Estimated by a model fitted to DFT

4H-silicon carbide (P6_3mc), vanadium-for-Si substitution next to a Co-for-Si substitution | ML-HSE06 (remark: shallow levels aren't counted) | double acceptor level (1−/2−) above Ev 2.06 eV
C, substitutional Cl on the C sublattice diffusing with a C vacancy [+1], diamond-cubic | ML-predicted HSE06 | energy barrier for diffusion (excluding formation) 6.77 eV
silicon, complex of F replacing a Si atom and a Na interstitial | ML-HSE06 | binding energy (positive if they attract) (F_Si(+1) + Na_i(+1) → F_Si–Na_i(+2)) 0.45 eV
θ-Al2O3, Mo_Al-Ni_Al complex | ML-predicted HSE06 (remark: shallow levels aren't counted) | E(-2/-3) − E_VBM 6.41 eV
BeO, Ga atom at an interstitial site in the 0 charge state, wurtzite | surrogate r2SCAN | kinetic barrier to long-range diffusion 1.02 eV
monoclinic Ga2O3, Ga_O substitution paired with an extra, interstitial copper atom | ML-estimated HSE06 | binding energy (positive if they attract) (Fermi level at the conduction band's bottom) 1.12 eV
monoclinic HfO2, nearest-neighbor pair of a K_i interstitial and C replacing an O atom | ML-HSE06 | binding energy of the pair in charge state -1 0.8 eV
Hf0.5Zr0.5O2 in hafnia's polar orthorhombic form, with Hf and Zr in alternate (001) planes, Mn_Hf-H_i complex | ML-estimated HSE06 (remark: shallow levels aren't counted) | energy of the -3/-4 transition above the valence band top 4.89 eV
LiTaO3 (R3c), Br_i in the -1 charge state, rhombohedral | estimated r2SCAN | rate-limiting migration barrier 1.03 eV
anatase TiO2 (I41/amd), Nb on Ti's site next to Sc on Ti's site | ML-predicted HSE06 | energy lowering upon pairing, Nb_Ti(+1) + Sc_Ti(0) → Nb_Ti–Sc_Ti(+1) 0.02 eV
zircon, ZrSiO4, nearest-neighbour configuration of a single Zn atom replacing Zr and Si substituting for Zr | ML-HSE06 (remark: shallow levels aren't counted) | thermodynamic charge transition level (0/-1) from the valence band 1.13 eV
LaAlO3 (R-3c), interstitial Fe diffusion, rhombohedral, charge +3 | ML-estimated r2SCAN | activation energy for migration 1.6 eV
h-BN (P63/mmc), N_B substitutional defect as a nearest neighbour of Si at a site normally held by B | estimated HSE06 | binding energy for all-neutral constituents 1.08 eV
α-quartz SiO2 (P3221), yttrium at a silicon site next to a lithium atom at an interstitial site | surrogate HSE06 (remark: shallow levels aren't counted) | transition level above valence band (0/-2) 7.44 eV
ZB GaAs, As_Ga-Hf_Ga complex | ML-estimated HSE06 | stabilization energy of the pair in As_Ga(0) + Hf_Ga(+1) → As_Ga–Hf_Ga(+1) 0.23 eV
CaF2 (Fm-3m), diffusing Mo interstitials [+1], fluorite-type | ML-predicted HSE06 | migration enthalpy 2.01 eV
bulk 2H-MoS2, La on Mo's site next to interstitial Fe | estimated HSE06 | binding energy (positive if they attract) (Fermi level at the valence band's top) 0.84 eV
bixbyite In2O3, nearest-neighbour pair of the Fe_In substitutional defect and one O atom in an interstitial position | surrogate HSE06 | association energy for Fe_In(0) + O_i(+2) → Fe_In–O_i(+2) 0.37 eV
zinc-blende InP (F-43m), O_P-Y_In complex | ML-HSE06 | neutral-state association energy 0.63 eV
WSe2, interstitial Ta atoms [+1], bulk 2H | surrogate r2SCAN | migration barrier 1.63 eV
germanium, nearest-neighbour pair of a single As atom replacing Ge and an extra Be atom between lattice sites | ML-predicted HSE06 | defect-pair binding energy for As_Ge(+1) + Be_i(0) → As_Ge–Be_i(+1) 0.42 eV
InGaZnO4, Ti_i with charge +1, ordered crystalline | ML-estimated r2SCAN | hopping barrier for long-range diffusion 0.98 eV
ZnTe (F-43m), interstitial Be atoms in charge state 0, zinc-blende | ML-r2SCAN | migration barrier 0.62 eV
alpha-SnO (P4/nmm), Mn_i-Na_i complex | estimated HSE06 | pair binding energy (Mn_i(+1) + Na_i(+1) → Mn_i–Na_i(+2)) 0.03 eV
wurtzite GaN (P63mc), B occupying one Ga site as a nearest neighbour of a single Ni interstitial | ML-estimated HSE06 | binding energy (positive if they attract) (between neutral defects) 0.75 eV
β-Si3N4, nearest-neighbor pair of a Ti atom occupying a Si site and a Ti_Si substitution | ML-HSE06 (remark: shallow levels aren't counted) | 0/-1 level, VBM-referenced 3.34 eV
monoclinic ZrO2 (P21/c), Cu_i interstitial paired with interstitial N | ML-estimated HSE06 (remark: shallow levels aren't counted) | +4/+3 ionization level above the VBM 1.58 eV
SiGe, interstitial C atoms in charge state -1, ordered zinc-blende | surrogate HSE06 | migration barrier 0.8 eV